Estimated by a model fitted to DFT

{"compound": "wurtzite ZnO", "system": "O vacancy defect neighboring a Be substitutional on Zn", "method": "surrogate HSE06 hybrid DFT", "binding energy E_b (positive if bound) for n-type limit, E_F = E_c [eV]": -0.2}
{"compound": "w-AlN", "system": "Li in an interstitial position neighboring an Y substitutional on Al", "method": "ML-HSE06 hybrid DFT", "binding energy E_b (positive if bound) for (Y_Al–Li_i)^+ from Y_Al^0 + Li_i^+ [eV]": 0.22}
{"compound": "α-Al2O3", "space_group": "R-3c", "system": "Al vacancy defect neighboring a C substitutional on O", "method": "estimated HSE06 hybrid DFT", "binding energy E_b (positive if bound) for p-type limit, E_F = E_v [eV]": 4.21}
{"compound": "zinc-blende SiGe", "space_group": "F-43m", "system": "Mg on Si's site next to interstitial Co, an ordered alloy", "method": "estimated HSE06 hybrid DFT", "binding energy E_b (positive if bound) for neutral defects [eV]": 1.66}
{"compound": "cubic GaSb", "system": "Ga vacancy defect neighboring a Fe substitutional on Ga", "method": "estimated HSE06 hybrid DFT", "binding energy E_b (positive if bound) for n-type limit, E_F = E_c [eV]": -0.63}
{"compound": "InGaZnO4", "space_group": "P2/m", "system": "Ta substitutional on Zn neighboring a Mn substitutional on Ga, chemically ordered alloy", "method": "estimated HSE06 hybrid DFT", "binding energy E_b (positive if bound) for (Mn_Ga–Ta_Zn)^4+ from Mn_Ga^+ + Ta_Zn^3+ [eV]": -0.73}
{"compound": "HfSiO4", "space_group": "I4_1/amd", "system": "Mn substitutional on Hf neighboring a C substitutional on Hf", "method": "estimated HSE06 hybrid DFT", "binding energy E_b (positive if bound) for (C_Hf–Mn_Hf)^- from C_Hf^0 + Mn_Hf^- [eV]": 0.63}
{"compound": "anatase (TiO2)", "system": "S substitutional on O neighboring a P substitutional on Ti", "method": "estimated HSE06 hybrid DFT", "binding energy E_b (positive if bound) for (P_Ti–S_O)^- from P_Ti^- + S_O^0 [eV]": 0.71}
{"compound": "zircon-type ZrSiO4", "system": "Ge substitutional on Si neighboring a Ga substitutional on O", "method": "ML-HSE06 hybrid DFT", "binding energy E_b (positive if bound) for neutral defects [eV]": 0.73}
{"compound": "tetragonal GeO2", "system": "Li substitutional on Ge neighboring an Al substitutional on Ge", "method": "ML-estimated HSE06 hybrid DFT", "binding energy E_b (positive if bound) for (Al_Ge–Li_Ge)^0 from Al_Ge^- + Li_Ge^+ [eV]": 0.78}
{"compound": "molybdenite (MoS2)", "space_group": "P6_3/mmc", "system": "Li in an interstitial position neighboring a Ge substitutional on Mo", "method": "ML-estimated HSE06 hybrid DFT", "binding energy E_b (positive if bound) for (Ge_Mo–Li_i)^- from Ge_Mo^2- + Li_i^+ [eV]": 1.06}
{"compound": "zinc-blende AlAs", "system": "N in an interstitial position neighboring Be in an interstitial position", "method": "surrogate HSE06 hybrid DFT", "binding energy E_b (positive if bound) for n-type limit, E_F = E_c [eV]": 0.86}
{"compound": "low quartz (SiO2)", "system": "Si vacancy defect neighboring a Be substitutional on Si", "method": "surrogate HSE06 hybrid DFT", "binding energy E_b (positive if bound) for n-type limit, E_F = E_c [eV]": -3.25}
{"compound": "h-BN", "system": "Y substitutional on B neighboring a S substitutional on N", "method": "ML-estimated HSE06 hybrid DFT", "binding energy E_b (positive if bound) for n-type limit, E_F = E_c [eV]": 1.73}
{"compound": "monoclinic HfO2", "space_group": "P21/c", "system": "Hf on O's site next to a vacancy of O", "method": "ML-estimated HSE06 hybrid DFT", "binding energy E_b (positive if bound) for n-type limit, E_F = E_c [eV]": 1.44}
{"compound": "2H-WSe2", "system": "Nb substitutional on W neighboring an Ag substitutional on W", "method": "ML-estimated HSE06 hybrid DFT", "binding energy E_b (positive if bound) for neutral defects [eV]": 0.56}
{"compound": "diamond-cubic Ge", "system": "O in an interstitial position neighboring K in an interstitial position", "method": "ML-estimated HSE06 hybrid DFT", "binding energy E_b (positive if bound) for (K_i–O_i)^+ from K_i^+ + O_i^0 [eV]": 0.39}
{"compound": "ordered Hf0.5Zr0.5O2", "space_group": "Pc", "system": "Cu in an interstitial position neighboring a W substitutional on Zr, chemically ordered alloy", "method": "ML-HSE06 hybrid DFT", "binding energy E_b (positive if bound) for (W_Zr–Cu_i)^4+ from W_Zr^2+ + Cu_i^2+ [eV]": -0.34}
{"compound": "cubic diamond (C)", "system": "Na in an interstitial position neighboring substitutional S", "method": "surrogate HSE06 hybrid DFT", "binding energy E_b (positive if bound) for (S_C–Na_i)^+ from S_C^0 + Na_i^+ [eV]": 0.91}
{"compound": "cubic CaF2", "system": "native F interstitial neighboring a Mg substitutional on Ca", "method": "surrogate HSE06 hybrid DFT", "binding energy E_b (positive if bound) for (Mg_Ca–F_i)^+ from Mg_Ca^+ + F_i^0 [eV]": 0.57}
{"compound": "wurtzite BeO", "space_group": "P63mc", "system": "Sc on Be's site next to a vacancy of Be", "method": "ML-estimated HSE06 hybrid DFT", "binding energy E_b (positive if bound) for (Sc_Be–Vac_Be)^3- from Sc_Be^- + Vac_Be^2- [eV]": -0.25}
{"compound": "MgO", "space_group": "Fm-3m", "system": "P on O's site next to interstitial Cl", "method": "surrogate HSE06 hybrid DFT", "binding energy E_b (positive if bound) for E_F = E_v + E_g/2 [eV]": 1.86}
{"compound": "hexagonal GaN", "system": "Ta substitutional on Ga neighboring a Na substitutional on Ga", "method": "ML-predicted HSE06 hybrid DFT", "binding energy E_b (positive if bound) for neutral defects [eV]": 5.91}
{"compound": "c-Si", "system": "substitutional Te neighboring substitutional H", "method": "ML-predicted HSE06 hybrid DFT", "binding energy E_b (positive if bound) for (H_Si–Te_Si)^0 from H_Si^- + Te_Si^+ [eV]": 1.54}
{"compound": "zinc-blende ZnSe", "system": "O in an interstitial position neighboring O in an interstitial position", "method": "ML-estimated HSE06 hybrid DFT", "binding energy E_b (positive if bound) for (O_i–O_i)^+ from O_i^0 + O_i^+ [eV]": 0.47}
{"compound": "monoclinic ZrO2", "system": "Ni in an interstitial position neighboring a Hf substitutional on Zr", "method": "ML-predicted HSE06 hybrid DFT", "binding energy E_b (positive if bound) for (Hf_Zr–Ni_i)^- from Hf_Zr^0 + Ni_i^- [eV]": 0.1}
{"compound": "cubic In2O3", "system": "Se substitutional on O neighboring a Mg substitutional on In", "method": "ML-estimated HSE06 hybrid DFT", "binding energy E_b (positive if bound) for (Mg_In–Se_O)^5+ from Mg_In^+ + Se_O^4+ [eV]": 3.75}
{"compound": "zinc-blende GaAs", "system": "Na substitutional on Ga neighboring a Fe substitutional on Ga", "method": "ML-predicted HSE06 hybrid DFT", "binding energy E_b (positive if bound) for (Fe_Ga–Na_Ga)^2- from Fe_Ga^0 + Na_Ga^2- [eV]": 0.08}
{"compound": "β-Si3N4", "system": "Cr in an interstitial position neighboring a Zn substitutional on Si", "method": "ML-predicted HSE06 hybrid DFT", "binding energy E_b (positive if bound) for E_F = E_v + E_g/2 [eV]": 1.92}
{"compound": "zinc-blende InP", "space_group": "F-43m", "system": "Hf on In's site next to interstitial F", "method": "surrogate HSE06 hybrid DFT", "binding energy E_b (positive if bound) for (Hf_In–F_i)^2+ from Hf_In^+ + F_i^+ [eV]": 0.05}
{"compound": "ceria (CeO2)", "system": "Ce vacancy defect neighboring a Te substitutional on O", "method": "estimated HSE06 hybrid DFT", "binding energy E_b (positive if bound) for (Te_O–Vac_Ce)^6+ from Te_O^6+ + Vac_Ce^0 [eV]": 5.47}
{"compound": "3C-GaP", "system": "Ni in an interstitial position neighboring a Cd substitutional on Ga", "method": "ML-HSE06 hybrid DFT", "binding energy E_b (positive if bound) for neutral defects [eV]": 1.17}